Estimates from a network trained on simulations for materials that may not exist (not calculations):

When hexagonal HoYIn [P-62m] is calculated with ML-r2SCAN meta-GGA (remark: 4f levels left out), the predicted E_gap is 0.0 eV.

When 2L-KTaCl6 is calculated with ML-r2SCAN+rVV10 (remark: this method failed a lab check), the energy per unit area required to separate the layers is 0.22 J m⁻².

We ran ML-r2SCAN+rVV10 with HSE06 band edges on P6/mmm VB2(10-11) on P4/nmm LaOF(001) (remark: this method failed a lab check) and found that its electron Schottky barrier is 3.2 eV.

We ran ML-r2SCAN+rVV10 with HSE06 band edges on orthorhombic Cu2MgSiSe4(010) with a tetragonal bismuth oxyfluoride (001) overlayer and found that its Ev(BiOF) - Ev(Cu2MgSiSe4) is -2.6 eV.

We ran ML-HSE06 + SOC on the ZnCdSe (Zn content 50%)/GaAsSb (Sb content 68.75%) interface, strained to InP (001) (remark: this method failed a lab check) and found that its Ec(GaAs0.3125Sb0.6875) - Ec(Zn0.5Cd0.5Se) is 0.3 eV.

When amorphous Zr54Si46 oxynitride with 18% N is calculated with ML-r2SCAN meta-GGA (remark: a learned potential made the glass), the DC dielectric constant is 14.

We ran ML-r2SCAN+U on NiNpCl6 [P-31m] and found that its me* is 16 m0.

When orthorhombic Mg3BeO4 (210) [Pmn21] is calculated with ML-r2SCAN meta-GGA, the surface energy per unit area is 1.4 J m⁻².

We ran ML-HSE06 hybrid DFT on orthorhombic YMgSc2Bi3Se10 (110) [Imma] (from the bulk band edges) and found that its ionization potential is 5.7 eV.

We ran ML-r2SCAN meta-GGA on rhombohedral Ba4RuO6 [R-3c] and found that its hole effective mass is 4 m0.

When C2/m CuAl(001) on Fm-3m K2Pt(111) is calculated with ML-r2SCAN+rVV10 with HSE06 band edges (remark: this method failed a lab check), the electron Schottky barrier is 0.2 eV.

When a neutral vacant S site (VS) in orthorhombic Hf2OS3 [Pnma] (S-rich chemical potentials) is calculated with ML-r2SCAN meta-GGA, the E_f is 3.8 eV.